Machine-learning estimates, not calculations

compound  case  method  migration barrier [eV]
monoclinic ZrO2  migration of the iron interstitial, +4 charge state  ML-r²SCAN  2.82